According to ML-HSE06, SnRaO3 in C2/c has a predicted bandgap energy of 3.76 eV.
According to ML-r2SCAN, a neutral missing N atom in GeSb2B6N6Te in P3 (at the N-rich extreme) has an E_form of 7.45 eV.
At the ML-r²SCAN+rVV10 level, MnLa4S7 in Cm shows an effective mass of holes of 2.41 mₑ.
At the ML-r²SCAN0 level, ordered Mg0.875Zn0.125O in P4/mmm (remark: without LO-TO splitting) shows a maximum zone-center phonon frequency (no LO-TO splitting) of 626 cm⁻¹.
According to ML-r²SCAN+rVV10 with HSE06 band edges, 1L antimonene/Mg(10-10) (remark: this method failed a lab check) has an Ec − EF at the interface of 0.65 eV.
According to ML-r²SCAN+rVV10, amorphous Co83Sr17 oxynitride with 12% N (remark: a learned potential made the glass) has a tensile modulus of 80 GPa.
At the ML model of the study of a defect (r²SCAN, against HSE06's band edges) level, interstitial H in Nb2O5 in P1 (remark: further charges may be stable) shows a defect formation energy E_f (EF at midgap, most favorable chemical potentials) of -0.43 eV.
At the ML-r2SCAN level, Ag4SiSe4 in Cm (remark: without LO-TO splitting) shows a maximum zone-center phonon frequency (no LO-TO splitting) of 430 cm⁻¹.
According to ML-r2SCAN, Pb6La5Sn5 in Amm2 has a plasma energy ħω_p of 2.98 eV.
At the ML-r²SCAN+rVV10 with HSE06 band edges level, a film of FeAs2(010) on YNiSb(110) shows a VBO (FeAs2 − YNiSb) of -0.76 eV.
At the ML-r2SCAN level, LuSbO4 in Pmmn shows a bulk modulus K of 178 GPa.
At the ML-r2SCAN level, Sn4Ti3ZrCa4O20 in P-1 shows an effective mass of holes of 4.4 mₑ.